Values estimated by a neural network for real and hypothetical materials

We ran ML-HSE06 on Sr3MnO5 [P4cc] and found that its ε_∞ is 4.3.
We ran ML-r2SCAN on N12P6Sc4Se [I-43m] and found that its ε_∞ is 5.1.
When BaHfO8Sb2 [Cmmm] is calculated with ML-r2SCAN+U and HSE06, the ε_∞ is 3.7.
When SrP8 [P-1] is calculated with ML-r2SCAN, the r2SCAN high-frequency relative permittivity is 10.
When BaFeSi4O10 [P4/ncc] is calculated with ML-HSE06, the ε_∞ is 2.6.
We ran ML-HSE06 on TiTeF8 [P21/c] and found that its ε_∞ is 2.5.
When As3O9Ru [P-1] is calculated with ML-r2SCAN, the r2SCAN high-frequency relative permittivity is 3.8.
When O8Pd3Sn [R-3m] is calculated with ML-r2SCAN and HSE06, the ε_∞ is 6.0.